Estimated by a model fitted to DFT

Hf0.5Zr0.5O2 in hafnia's polar orthorhombic form, with Hf and Zr in alternate (001) planes, B on Hf's site next to a vacancy of O by estimated HSE06 => reaction energy gain for B_Hf(-1) + v_O(+2) → B_Hf–v_O(+1) 1.75 eV
zinc-blende GaAs, In_Ga-Ti_Ga pair by ML-predicted HSE06 (remark: shallow levels aren't counted) => +1/0 level relative to the VBM 0.68 eV
β-Si3N4, Ga_Si-Sr_Si pair by ML-estimated HSE06 (remark: shallow levels aren't counted) => position of the -2/-3 level above the VBM 2.96 eV
CuAu-I ordered InGaAs2, Na on In's site next to Sn on In's site, an ordered alloy by ML-estimated HSE06 => binding energy (positive if they attract) (Fermi level at mid-gap) 0.54 eV
InP, Mo on interstitial sites in charge state 0, zinc-blende by estimated r2SCAN => hopping barrier for long-range diffusion 1.04 eV
sinoite (Si2N2O), one Cu atom in an interstitial position and an interstitial Cu atom on neighbouring sites by ML-HSE06 (remark: shallow levels aren't counted) => depth of the +2/0 level below the CBM 3.14 eV
monoclinic ZrO2, F substituting for O adjacent to Re at a site normally held by Zr by estimated HSE06 => binding energy (positive if they attract) (F_O(+1) + Re_Zr(-2) → F_O–Re_Zr(-1)) 0.55 eV
α-Al2O3, Cu atom at an interstitial site next to interstitial Ni by surrogate HSE06 (remark: shallow levels aren't counted) => ε(+5/+4) referenced to the valence band edge 0.35 eV
bulk 2H-WSe2, Mn_W-P_Se pair by surrogate HSE06 => binding energy (positive if they attract) (Mn_W(+1) + P_Se(-1) → Mn_W–P_Se(0)) 0.52 eV
LaAlO3 (space group R-3c), interstitial Cr diffusion, rhombohedral, charge +3 by surrogate r2SCAN => hopping barrier for long-range diffusion 1.91 eV
CdTe, 0 state of S on interstitial sites, zinc-blende by ML-r2SCAN => migration barrier 0.59 eV
crystalline InGaZnO4, with Ga and Zn ordered in rows, Re_Ga-Na_i complex by ML-HSE06 => binding energy associated with Re_Ga(+1) + Na_i(+1) → Re_Ga–Na_i(+2) -0.26 eV